crystal & space group & case & theory & Γ$_{4ph}$ as a percentage of Γ$_{total}$ for heat-carrying phonons \\
\hline
TeOCl4 & I4 & at 300 K & ML-r2SCAN+rVV10 & 22 \\
cubic LiBa$_4$Sb$_3$O$_{12}$ & Im$\bar{3}$m & at T = 300 K & ML-DFT (r2SCAN) & 14 \\